Please note that all values here are machine-learned estimates of the indicated method's results, not actual calculations or measurements. Some random noise has been added.

The table lists the ML-estimated HSE06 pairing energy (isolated neutral defects minus neutral pair, positive if bound) for the nearest-neighbour configuration of interstitial C and Sb on the Si sublattice in SiGe, ordered as zinc blende (the real alloy is random) as about 1.1 eV.
ML-estimated r2SCAN work of separation for bixbyite-type Sc2O3(110) coated with Fe(110), with 7.3e14 atoms/cm² of Cl at the boundary (remark: not checked against measurements): 0.3 J/m2.
The short answer is that the ML-estimated r2SCAN relaxed work of separation for the Au(111)/SrO-ended cubic perovskite-type SrTiO3(001) junction incorporating S impurities at 4.4e14 cm⁻² (remark: not checked against measurements) is 0.5 J/m².
Note on the Si_Ce substitutional defect immediately neighbouring the Cu_i defect in CeO2: neutral-pair binding energy with ML-estimated HSE06 is 2.03 eV.
The value we adopt for the ML-estimated r2SCAN interfacial segregation energy of the Pd/Si(110) heterointerface hosting Al at an interstitial site (remark: an idealized interface) is about -3.2 eV.
For one Ta atom adsorbed on the sheet as a nearest neighbour of a single Hf adatom in monolayer WS2, the defect-pair binding energy (all species neutral, positive for attraction) at the ML-estimated HSE06 level of theory is 2.3 eV.
With ML-estimated r2SCAN, the segregation energy per atom (most stable interface position minus a position inside the semiconductor) for a single H interstitial at the interface of Si(111) with an overlayer of CoSi (FeSi type) (remark: an idealized interface) is about -1.6 eV.
The table lists the ML-estimated HSE06 binding energy (neutral pair relative to its separate neutral parts, positive if bound) for Cr occupying one Ga site in the first coordination shell of an extra Pd atom between lattice sites in zinc-blende GaAs as 0.7 eV.
If you need the capture energy (drop in energy on adding one neutral interstitial to the neutral cluster) for Ge (Fd-3m) containing an extra W atom between lattice sites attached to a vacancy whose nearest neighbours include two In, ML-estimated HSE06 gives 2.4 eV.
For a complex of substitutional Ga on the Ge site and interstitial Nb at nearest-neighbour separation in SiGe (remark: all defects neutral), the binding energy expected from ML-estimated HSE06 is about 1.87 eV.
Turning to ZnSe (F-43m) containing the Ti-on-Zn substitution and the Na interstitial as nearest neighbours, the ML-estimated HSE06 neutral-pair binding energy (positive when the pair is more stable than its separate neutral parts) amounts to 0.8 eV.
The work of separation that ML-estimated r2SCAN assigns to IrO2(100) (rutile structure) coated with AgMg(110), with H at 2/3 monolayer coverage at the boundary (remark: not checked against measurements) is 2.4 J/m2.
Entry for an overlayer of Ni(001) on rutile-type RuO2(110) with 8.9e14 Zr atoms per square centimetre at the buried interface (remark: not checked against measurements): ML-estimated r2SCAN work of separation after relaxation = about 2.4 J/m2.
For a substitutional Ag atom and the B_Si substitutional defect side by side in silicon, the complex binding energy (sum of the two neutral formation energies minus that of the neutral pair) at the ML-estimated HSE06 level of theory is 0.77 eV.
ML-estimated r2SCAN+rVV10 predicts the relaxed work of adhesion for the Nb(110)/Si-ended X1 oxyorthosilicate-type La2SiO5(010) stack with 0.62 ML of F between the layers (remark: this method failed a lab check: a work of adhesion's change between two substrates) to be 1.08 J/m².
The ML-estimated HSE06 prediction for the neutral-pair binding energy (positive when the pair is more stable than its separate neutral parts) of a defect pair in zinc-blende CdTe with a vacancy left by a missing Cd atom next to Si occupying one Cd site is 1.8 eV.
